# Neural-network predictions for real and hypothetical materials (not calculations)

Fe0.38Co0.22Ta0.2W0.2 glass was studied in ML-r2SCAN (remark: a learned potential made the glass), where its energy of formation equals 0.20 eV per atom.
Fe0.69B0.26Mo0.05 glass was studied in ML-r2SCAN (remark: a learned potential made the glass), where its energy of formation equals 0.02 eV per atom.
Within ML-r2SCAN+rVV10, amorphous Si0.53Ta0.47O2.23 (remark: a learned potential made the glass) is found to have an energy of formation of -2.98 eV per atom.
amorphous Y46Si43Mo11 oxide was studied in ML-r2SCAN+rVV10 (remark: a learned potential made the glass), where its energy of formation equals -3.31 eV per atom.
Within ML-r2SCAN+rVV10, amorphous Se0.36Ge0.3Te0.25Nb0.09 (remark: a learned potential made the glass) is found to have an energy of formation of -0.18 eV per atom.
Within ML-r2SCAN+rVV10, amorphous Ta0.56Y0.22Nb0.12Hf0.1O2.23 (remark: a learned potential made the glass) is found to have an energy of formation of -3.26 eV per atom.
Co0.84B0.09Si0.07 glass was studied in ML-r2SCAN (remark: a learned potential made the glass), where its energy of formation equals 0.03 eV per atom.
Co0.64Zr0.25B0.11 glass was studied in ML-r2SCAN (remark: a learned potential made the glass), where its energy of formation equals -0.10 eV per atom.
amorphous Al0.7O0.12B0.1H0.08 (density 2.172 g/cm³) was studied in ML-r2SCAN+rVV10 (remark: a learned potential made the glass), where its energy of formation equals -0.47 eV per atom.
Within ML-r2SCAN+rVV10, amorphous Zn67La28Si5 oxide (remark: a learned potential made the glass) is found to have an energy of formation of -2.33 eV per atom.
Within ML-r2SCAN+rVV10, amorphous Se0.7Ge0.26S0.04 (remark: a learned potential made the glass) is found to have an energy of formation of -0.15 eV per atom.
Within ML-r2SCAN+rVV10, amorphous Zn0.68Ge0.17Al0.08In0.07O1.25 (remark: a learned potential made the glass) is found to have an energy of formation of -1.77 eV per atom.